Machine-learning estimates, not calculations

| Compound | Theory | Work of separation W_sep [J/m²] |
|---|---|---|
| Cmce KO(111) on Pnma Sr2Si(010) | ML-r²SCAN+rVV10 | 0.64 |
| P-3m1 MgBe2N2(10-11) on Immm K2PtS2(011) | ML-r²SCAN+rVV10 | 0.49 |